A fitted model's guesses for materials that may not exist:

[ML-r2SCAN] Y5Zr7Sc3Zn9 [Cmmm], (131) face: tensile surface stress averaged over directions = 1.2 N/m
[ML-r2SCAN] YNi3 [Pm-3m], (111) face: tensile surface stress averaged over directions = 2.8 N/m
[ML-r2SCAN] Sr3Al2Pb3O11 [Pbca], (230) face: tensile surface stress averaged over directions = 0.4 N/m
[ML-r2SCAN] gallium(III) sulfide [I41/amd], (112) face: tensile surface stress averaged over directions = 0.6 N/m
[ML-r2SCAN] La5In [C2/m], (11-1) face: tensile surface stress averaged over directions = 0.7 N/m
[ML-r2SCAN] Rh3SbO7 [C2221], (011) face: tensile surface stress averaged over directions = 1.0 N/m
[ML-r2SCAN] La3AgO5 [P63/mcm], (10-12) face: tensile surface stress averaged over directions = 0.2 N/m
[ML-r2SCAN] CaRh3Sn [Pa-3], (100) face: tensile surface stress averaged over directions = 1.3 N/m
[ML-r2SCAN] TiVFeGe [F-43m], (110) face: tensile surface stress averaged over directions = 2.2 N/m
[ML-r2SCAN] sodium orthotantalate [C2/m], (001) face: tensile surface stress averaged over directions = 0.8 N/m
[ML-r2SCAN] LuBiO3 [Pnma], (011) face: tensile surface stress averaged over directions = 0.8 N/m
[ML-r2SCAN] NaNbOCl4 [C2], (111) face: tensile surface stress averaged over directions = 0.0 N/m
[ML-r2SCAN] USnS [P4/nmm], (101) surface: tensile surface stress averaged over directions = 0.9 N/m
[ML-r2SCAN+U] Ca2ZnO3 [Immm], (101) face: tensile surface stress averaged over directions = 0.4 N/m
[ML-r2SCAN] strontium orthosilicate [P21/c], (011) face: tensile surface stress averaged over directions = 0.4 N/m
[ML-r2SCAN+U] Hg2Mn3O8 [C2/m], (110) face: tensile surface stress averaged over directions = 1.0 N/m
[ML-r2SCAN] dicalcium silicide [Pnma], (210) face: tensile surface stress averaged over directions = 0.3 N/m
[ML-r2SCAN+rVV10] NdTe2S [Cmcm], (010) face: tensile surface stress averaged over directions = 0.2 N/m
[ML-r2SCAN] TaNbVRh [P4mm], (103) surface: tensile surface stress averaged over directions = 2.8 N/m
[ML-r2SCAN] Ti2Cu2Au [P4/mbm], (310) face: tensile surface stress averaged over directions = 1.6 N/m
[ML-r2SCAN] ordered ZnSn0.5Si0.5As2 [I-42m], (101) face: tensile surface stress averaged over directions = 0.7 N/m
[ML-r2SCAN+rVV10] ordered Ga0.75Al0.25Sb [P-43m], (100) face: tensile surface stress averaged over directions = 0.5 N/m
[ML-r2SCAN] Ca6PdIr [P-31c], (0001) face: tensile surface stress averaged over directions = 0.3 N/m
[ML-r2SCAN] Mg8Al [I4/mmm], (001) surface: tensile surface stress averaged over directions = 0.8 N/m
[ML-r2SCAN] KNaSiO3 [Pna21], (010) face: tensile surface stress averaged over directions = 0.1 N/m
[ML-r2SCAN] lanthanum chloride [P63cm], (11-20) face: tensile surface stress averaged over directions = 0.7 N/m
[ML-r2SCAN] La5SiSn2Pd2 [P2], (100) face: tensile surface stress averaged over directions = 0.6 N/m
[ML-r2SCAN] Y2Ga3 [I4/mmm], (001) face: tensile surface stress averaged over directions = 1.0 N/m
[ML-r2SCAN] Lu2Zn2O5 [I41/a], (110) face: tensile surface stress averaged over directions = 0.1 N/m
[ML-r2SCAN] Cs2KGaP2 [Ibam], (011) face: tensile surface stress averaged over directions = 0.4 N/m
[ML-r2SCAN] Co3Ga4 [R-3m], (01-12) face: tensile surface stress averaged over directions = 1.3 N/m
[ML-r2SCAN] Zr6Zn5Al [Immm], (100) face: tensile surface stress averaged over directions = 2.1 N/m